Machine-learning estimates, not calculations

ML-r2SCAN run on SiC, H_C–V_C complex in charge state -1, 4H finished: migration barrier = 3.18 eV
surrogate HSE06 run on 2H-WS2, Hf on W's site next to Se on S's site (remark: shallow levels aren't counted) finished: position of the -1/-2 level above the VBM = 0.6 eV
ML-predicted HSE06 run on cubic BAs (space group F-43m), Si-on-B substitution in the first coordination shell of one Re atom in place of a host B atom finished: binding energy, neutral complex from neutral partners = 0.15 eV
estimated HSE06 run on C-type Y2O3, nickel atom at an interstitial site beside boron at an yttrium site finished: complex binding energy, B_Y(0) + Ni_i(+1) → B_Y–Ni_i(+1) = 1.15 eV
ML-estimated HSE06 run on monoclinic HfO2, Mo_Hf-Cu_i complex finished: defect-pair binding energy for Mo_Hf(0) + Cu_i(+1) → Mo_Hf–Cu_i(+1) = 0.34 eV
ML-estimated r2SCAN run on ZrO2 (space group P21/c), Zn migration by the interstitial mechanism, monoclinic, charge 0 finished: migration barrier = 2 eV
surrogate r2SCAN run on MoS2 (space group P63/mmc), interstitial Sc atom carrying total charge +1, bulk 2H finished: migration barrier = 1.42 eV
ML-predicted HSE06 run on zinc-blende ZnSe, nearest-neighbour pair of In occupying one Zn site and substitutional Y on the Zn site finished: energy gain upon In_Zn(+1) + Y_Zn(+1) + 2 e⁻ → In_Zn–Y_Zn(0) = -0.22 eV
surrogate HSE06 run on θ-Al2O3, Ga in place of one O atom next to a Sn_Al substitution finished: energy gain upon Ga_O(0) + Sn_Al(+1) → Ga_O–Sn_Al(+1) = 0.91 eV
surrogate HSE06 run on HfZrO4 (space group Pc), Sc at a Hf site paired with Y substituting for Zr, an ordered alloy finished: binding energy of the complex formed via Sc_Hf(-1) + Y_Zr(-1) → Sc_Hf–Y_Zr(-2) = -0.14 eV
estimated HSE06 run on α-quartz SiO2 (space group P3221), F_O substitution paired with a Sr_Si substitution (remark: shallow levels aren't counted) finished: ε(+2/+1) − E_V = 0.48 eV
ML-estimated HSE06 run on monoclinic Ga2O3, Ta substituting for Ga and the Ga vacancy on neighbouring sites (remark: shallow levels aren't counted) finished: position of the +2/+1 level above the VBM = 0.71 eV
ML-estimated HSE06 run on rutile SnO2 (space group P42/mnm), Nb on Sn's site next to Y on Sn's site finished: binding energy with pair and constituents neutral = 2.91 eV
ML-HSE06 run on BN (space group F-43m), In in place of one B atom beside a C_B substitution (remark: shallow levels aren't counted) finished: transition level above valence band (+1/-1) = 4.83 eV
ML-estimated HSE06 run on diamond-cubic Ge (space group Fd-3m), Pd at a site normally held by Ge in the first coordination shell of Bi on the Ge sublattice finished: complex binding energy, Bi_Ge(+1) + Pd_Ge(-2) → Bi_Ge–Pd_Ge(-1) = 0.77 eV
ML-estimated HSE06 run on diamond, Ga on C's site next to S on C's site finished: binding energy (positive if they attract) (Ga_C(-1) + S_C(0) → Ga_C–S_C(-1)) = 0.54 eV
ML-predicted HSE06 run on rutile GeO2, Mg on Ge's site next to Si on O's site finished: binding energy associated with Mg_Ge(-2) + Si_O(+2) → Mg_Ge–Si_O(0) = 2.32 eV
surrogate HSE06 run on crystalline InGaZnO4, with Ga and Zn ordered in rows, nearest-neighbor pair of Si replacing an O atom and Mn replacing a Zn atom (remark: shallow levels aren't counted) finished: position of the +4/+2 level above the VBM = 1.39 eV
ML-HSE06 run on wurtzite AlN, Mn_Al-Mo_Al complex finished: binding energy (positive if they attract) (Fermi level at the valence band's top) = -1.96 eV
surrogate HSE06 run on zinc-blende InP, substitutional Zr on the In site with an interstitial C atom as its nearest neighbour finished: charge-conserving binding energy for Zr_In(+1) + C_i(0) → Zr_In–C_i(+1) = 0.46 eV
ML-estimated HSE06 run on sinoite (Si2N2O), Mn_i interstitial beside an extra, interstitial Be atom (remark: shallow levels aren't counted) finished: CBM-referenced depth of ε(+4/+3) = 5.6 eV
surrogate HSE06 run on wurtzite ZnO (space group P63mc), Si_O-H_i pair finished: complex binding energy for total charge +5 = -1.1 eV
ML-estimated HSE06 run on rock-salt MgO, Re substituting for Mg paired with a vacancy left by a missing O atom at nearest-neighbour distance (remark: shallow levels aren't counted) finished: +1/0 level relative to the VBM = 4.78 eV
surrogate r2SCAN run on silicon, +1 state of Sc(i) finished: diffusion barrier = 1.72 eV